Estimates, from a fitted model

Table. ML-estimated band gap [electron-volts].
Hg4P2I3 = 1.8
Zr0.8Al0.2O1.9174 (P4_2/nmc, tetragonal) = 5.5
Gd0.85Y0.15FeO3 = 2.2
Ba3GeSb2S8 = 2.0
Ba3Lu2P4S16 = 3.4
Zn1.19Cd1.81P2 = 0.9
Fe2.76BRu0.24O5 = 1.0
In0.33Ga0.67AgSe2 (I-42d, tetragonal) = 1.6
TlTb2CuS4 = 1.8
Na2.7K0.3MnAsCO7 = 3.8
Ba2SiTe2O2 = 2.4
CsYbCdS3 = 2.7
Ba3KS5F2 = 2.5
MnS4V2 = 0.9
KBiTiS4 = 1.3
Bi0.94Sb0.06Br3 = 2.5
Sb1.9Bi0.1O3 (Fd-3m, cubic) = 3.2
Al1.09Cu0.91Se2.65 = 1.6
BeP2 (P4_12_12, tetragonal) = 1.9
BaAu1.6Na0.4S2 = 2.3
Lu0.32Dy0.68VO4 = 3.6
Ga2Na2Bi2Se3Br8 = 2.1
La1.94Nd0.06WO6 = 3.8
La0.99OPY0.01Zn = 1.7
Rb4P3Pd3O12 = 2.3
CuIn0.77Ga0.23S1.88Se0.12 = 1.6
Ba3Ho2P4Se16 = 2.2
Ag0.892Ga5.0628In0.4402Se7.605 = 2.0
Be0.95Mg0.05SnAs2 = 1.2
Ga1.95Fe0.05O3 = 4.5
GaV(SeO4)2 = 2.8
Te2SeCl2O2 = 2.4